Estimates only: a machine-learned model predicted what each named method would give, and no value below is a calculation or measurement. Some random noise has been added.

The short answer is that the surrogate HSE06 pair binding strength (energy by which the neutral pair lies below its separate neutral constituents) for germanium containing the Se-on-Ge substitution and the B_Ge substitutional defect as nearest neighbours is 0.6 eV.
We consider a cluster of three S substituted next to a vacancy in Si (Fd-3m) after capturing an extra Ta atom between lattice sites, for which the surrogate HSE06 neutral-interstitial binding energy is 1.75 eV.
System: the nearest-neighbour pair of an interstitial Pt atom and the Li interstitial in SiGe, ordered as zinc blende (the real alloy is random) (remark: all defects neutral); functional: surrogate HSE06; defect-defect binding energy: 1.2 eV.
As for the complex formed when the Co_i defect joins a cluster of one Se substituted next to a vacancy in Ge (Fd-3m), the interstitial detachment energy (cost of moving the added interstitial far from the cluster, all species neutral) with surrogate HSE06 comes out at 3.34 eV.
For the neutral-state binding energy of interstitial Ti and one Ga atom in place of a host Si atom side by side in Si, surrogate HSE06 yields 1.79 eV.
The association energy (energy released on pairing, with all species neutral) for the nearest-neighbour pair of a single Pd interstitial and Hf occupying one Ge site in SiGe, according to surrogate HSE06, is 2.4 eV.
Q: What is the surrogate HSE06 interstitial detachment energy (cost of moving the added interstitial far from the cluster, all species neutral) for silicon containing interstitial C attached to a vacancy whose nearest neighbours include two P? A: 3.8 eV.
Within the surrogate HSE06 approximation, the binding energy for a single Nb atom replacing Si and As on a host lattice site side by side in silicon (remark: all defects neutral) takes the value 1.1 eV.
For the complex formed when Ni at an interstitial site joins a vacant site bordered by two Ga in substitutional positions in Si (Fd-3m), surrogate HSE06 gives the sequential binding energy (energy with which the preformed neutral cluster holds one further neutral interstitial) as about 2.5 eV.
